Rough figures, taken from calculations and perturbed at random

[approximate HSE06] monoclinic ZrO2, nearest-neighbor pair of niobium replacing a zirconium atom and carbon substituting for oxygen (remark: C_O–Nb_Zr(+7) may not be converged; the host may rearrange around C_O–Nb_Zr(+5); C_O–Nb_Zr(+5) may not be converged): transition level above valence band (+7/+5) = 2.58 eV
[approximate HSE06] HfZrO4 in Pc, Mg occupying one Hf site and F at a site normally held by O on neighbouring sites, an ordered alloy (remark: the host may rearrange around F_O–Mg_Hf(+1)): (+1/-1) level measured from the valence band maximum = 1.42 eV
[approximate HSE06] 2H-MoS2 in P63/mmc, C_S-O_S complex (remark: C_S–O_S(-1) has its parts in two layers): binding energy when E_F lies at the conduction band's bottom = -0.32 eV
[approximate HSE06] bixbyite Y2O3, Ca_Y-Ge_Y pair (remark: some electrons of Ca_Y–Ge_Y(-3) may be the host's own; some electrons of Ca_Y–Ge_Y(-4) may be the host's own): thermodynamic -3/-4 level above the valence band = 5.35 eV
[approximate HSE06] cubic BN, substitutional C on the B site with a single B vacancy as its nearest neighbour: binding energy of the pair in charge state 0 = 1.35 eV
[approximate HSE06] wurtzite AlN, Li on Al's site next to a vacancy of N: energy gain upon Li_Al(-2) + v_N(0) → Li_Al–v_N(-2) = 0.89 eV
[approximate HSE06] diamond cubic Si, nearest-neighbor pair of Te substituting for Si and a Sb_Si substitution: energy of the +3/+2 transition above the valence band top = 0.04 eV
[approximate HSE06] α-Al2O3, single Zn atom replacing Al and the Si-on-Al substitution on neighbouring sites: reaction energy gain for Si_Al(+1) + Zn_Al(+1) → Si_Al–Zn_Al(+2) = -0.04 eV
[approximate HSE06] β-Si3N4, Al on Si's site: transition level above valence band (0/-1) = 1.02 eV
[approximate HSE06] alpha-quartz SiO2 in P3221, single S atom replacing O adjacent to Al substituting for Si: defect-pair binding energy for Al_Si(-1) + S_O(+1) → Al_Si–S_O(0) = 1.59 eV
[approximate HSE06] monoclinic HfO2 in P21/c, W_Hf-V_Hf pair (remark: the host may rearrange around W_Hf–v_Hf(0); W_Hf–v_Hf can rearrange into a lower defect; the host may rearrange around v_Hf(0)): binding energy with pair and constituents neutral = 3.39 eV
[approximate r2SCAN] Y3Al5O12 in Ia-3d, interstitial Hf diffusion, garnet, charge +4 (remark: r2SCAN's barrier changed by -0.31 eV from the smaller supercell to the larger, so it may not be converged in the cell's size; In r2SCAN a form with the displaced host atom further from the guest, or the host further rearranged, lies up to 0.2 eV below the lowest compact form): energy barrier for diffusion (excluding formation) (in all three dimensions) = 2.29 eV
[approximate HSE06] rutile SnO2, N substituting for O paired with Nb at a site normally held by Sn at nearest-neighbour distance: (+1/0) level measured from the valence band maximum = 1.71 eV
[approximate HSE06] beta-Ga2O3, one Zn atom in place of a host Ga atom immediately neighbouring one Ti atom in place of a host Ga atom: (0/-1) level measured from the valence band maximum = 3.73 eV
[approximate HSE06] wurtzite GaN, nearest-neighbour pair of the Be-on-Ga substitution and a single Al atom replacing Ga: binding energy (Fermi level at the valence band's top) = 0.15 eV
[approximate HSE06] bixbyite In2O3, extra O atom between lattice sites with the Si_In substitutional defect as its nearest neighbour: binding energy (positive if they attract) (Fermi level at the host's own trapped hole's level) = 0.14 eV
[approximate HSE06] 4H-SiC, complex of P at a Si site and the C vacancy: association energy for P_Si(+1) + v_C(0) → P_Si–v_C(+1) = 0.98 eV
[approximate r2SCAN] germanium, interstitial In atom carrying total charge +1: migration enthalpy (in all three dimensions) = 1.88 eV
[approximate HSE06] wurtzite ZnO in P63mc, Ga on Zn's site next to a vacancy of Zn: binding energy of the pair in charge state 0 = 0.44 eV
[approximate HSE06] diamond, Si at a C site next to a Si_C substitution: binding energy for E_F pinned at the valence band's top = -2.69 eV
[approximate r2SCAN] zinc-blende ZnSe, Cl_Se with a neighbouring V_Se in the +3 charge state (remark: The guest and the vacancy have formal charges of one sign, so they may repel, and be kept together only by the definition): migration enthalpy (in all three dimensions) = 1.21 eV
[approximate r2SCAN] GaP in F-43m, Hf migration by the interstitial mechanism, zinc-blende, charge +4: diffusion barrier (in all three dimensions) = 2.43 eV
[approximate HSE06] InGaZnO4 in P2/m, F_i interstitial, an ordered alloy (remark: F_i(+1) can rearrange into a lower defect; F_i can rearrange into a lower defect): location of ε(+2/+1) above the valence band edge = 0.05 eV
[approximate HSE06] hafnon, HfSiO4, Al_Si-P_Si complex (remark: Al_Si–P_Si(-2) has rearranged away from the named sites): charge transition level (0/-2) below the conduction band minimum = 1.41 eV
[approximate HSE06] zinc-blende GaAs in F-43m, As on Ga's site next to In on Ga's site: binding energy (positive if they attract) (between neutral defects) = -0.01 eV
[approximate HSE06] alpha-SnO, F on O's site next to N on O's site: binding energy (positive if they attract) (Fermi level at the conduction band's bottom) = -0.3 eV
[approximate HSE06] CaF2 in Fm-3m, Co_int(+1), fluorite-type, unpaired electrons: 2: hopping barrier for long-range diffusion (in all three dimensions) = 2 eV
[approximate HSE06] hexagonal La2O3, Hf on La's site next to a vacancy of O: E(+2/+1) − E_VBM = 4.14 eV
[approximate r2SCAN] Sc2O3, mobile interstitial S, q = -2, bixbyite (remark: In r2SCAN a form with the displaced host atom further from the guest, or the host further rearranged, lies up to 1.1 eV below the lowest compact form): migration barrier (in all three dimensions) = 1.4 eV
[approximate HSE06] 2H-WSe2 in P63/mmc, W vacancy next to the W vacancy (remark: the host may rearrange around v_W–v_W(-1)): ε(0/-1) − E_V = 0.69 eV
[approximate HSE06] zircon, ZrSiO4, complex of Al on the Si sublattice and the Al_Si substitutional defect at nearest-neighbour separation: 0/-2 ionization level above the VBM = 0.49 eV
[approximate r2SCAN] TiO2, Ru_i, q = +2, anatase: activation energy for migration (in all three dimensions) = 1.66 eV